Estimated by a model fitted to DFT

compound	method	remark	work of separation [J m⁻²]
P4/mmm TiAlN2(001) [rock salt (100)] on Pm-3m NdCd(100)	surrogate r2SCAN+rVV10	-	1.67
cadmium selenide (10-10) (P6_3mc) deposited on lanthanum fluoride selenide (0001) (P6_3/mmc)	surrogate r2SCAN+rVV10	-	0.82
P63/mmc Nd(0001) on P-4m2 Si3Ge(112) [diamond structure (110)]	surrogate r2SCAN+rVV10	this method failed a lab check: work of separation	2.8
niobium(110) (Im-3m) deposited on carbon(111) (Fd-3m)	surrogate r2SCAN+rVV10	this method failed a lab check: work of separation	5.86